Predictions of a model fitted to DFT for real and hypothetical materials (not first-principles results).

ML-HSE06 with spin–orbit coupling gives the interface of In₀.₅₆₂₅Ga₀.₄₃₇₅As with In₀.₈₁₂₅Al₀.₁₈₇₅As, (001) orientation, at the in-plane lattice constant of InP (remark: this method failed a lab check) a hole barrier from the first layer into the second of 0.02 eV.
ML-r2SCAN predicts that BaAgBiF₆ (P4₂nm, No. 102) has a hole mass of 10.9 m_e.
ML-r2SCAN predicts that amorphous Zr69Ta16Ge15 oxide (remark: a learned potential made the glass) has a static dielectric constant of 20.1.
ML-r2SCAN gives CaMnGe2 (P21/m) a predicted band gap of 0.00 eV.